A fitted model's guesses.

crystal  space group  case  theory  remark  result
intermetallic Y<sub>2</sub>NiAl<sub>3</sub>  R-3m, No. 166  -  ML-r2SCAN meta-GGA  -  interband ε2 (2 eV) 16.1
GeP<sub>4</sub>Sr<sub>4</sub>  P4<sub>2</sub>/nmc, No. 137  substitutional Li on the Sr site (Li<sub>Sr</sub>), under the most favorable growth conditions for the defect  ML-r2SCAN with HSE06 band edges  further charges may be stable  formation energy with Fermi level at valence band top (charge -1) 1.94 eV